These calculated values have been blurred a little, so none is exact

- 4H-SiC, nearest-neighbor pair of a vacant Si site and a F atom occupying a C site: approximate HSE06 (remark: v_Si can rearrange into a lower defect) binding energy in the neutral charge state 5.66 eV
- polar orthorhombic HfO2, C on O's site next to Mg on Hf's site: approximate HSE06 (remark: the host may rearrange around Mg_Hf(0)) binding energy in the neutral charge state 5.35 eV
- α-quartz SiO2, Br atom at an interstitial site carrying total charge -1: approximate r2SCAN (remark: The lowest form's or the saddle's largest moves, in the smaller cell and then in HSE06, add up to over 0.8 Å, so HSE06's value is less sure) migration barrier (along [0 0 1]) 0.64 eV
- zircon-type HfSiO4, single P atom replacing Si immediately neighbouring the P-on-Si substitution: approximate HSE06 neutral binding energy 2.35 eV
- hexagonal GaN, complex of lithium substituting for gallium and zinc at a gallium site: approximate HSE06 energy lowering upon pairing, Li_Ga(-2) + Zn_Ga(-1) → Li_Ga–Zn_Ga(-3) -1.09 eV
- tetragonal SrTiO3, one Al atom in place of a host Ti atom with Na occupying one Sr site as its nearest neighbour: approximate HSE06 (remark: sensitive to the host's soft mode; the perfect host can distort, which the reference lacks; the host may rearrange around Al_Ti–Na_Sr(0)) reaction energy gain for Al_Ti(+1) + Na_Sr(-1) → Al_Ti–Na_Sr(0) 0.33 eV
- β-Ga2O3, single Li interstitial next to Be at a site normally held by Ga: approximate HSE06 +1/0 thermodynamic level (from VBM) 0.2 eV
- α-Al2O3, oxygen interstitial beside silicon in place of one aluminum atom: approximate HSE06 binding energy (positive if they attract) (Si_Al(+1) + O_i(-2) → Si_Al–O_i(-1)) 1.13 eV